Surrogate-model predictions

[estimated r²SCAN+rVV10] P4/nmm ZrSiS(001) on Cmcm Fe3Al2Si4(001): work of interfacial separation = 1.6 J/m^2
[estimated r²SCAN+rVV10] Pd₃B (001) [Pnma]/SrTiO₃ (110) [Pm3̄m] stack (remark: this method failed a lab check: work of separation): work of interfacial separation = 1.5 J/m^2
[estimated r²SCAN+rVV10] CoGa₃ (001) [P4₂/mnm]/NbN (100) [Fm3̄m] stack: work of interfacial separation = 2.2 J/m^2
[estimated r²SCAN+rVV10] Pmmn TaNi3(010) on Fm-3m Pd(100): work of interfacial separation = 4.7 J/m^2